{"compound": "Cu₆Sn₅ (100)/ZnO (10-10)", "method": "ML-r2SCAN+rVV10 with HSE06 band edges", "remark": "this method failed a lab check", "Ec − EF at the interface [eV]": 0.09}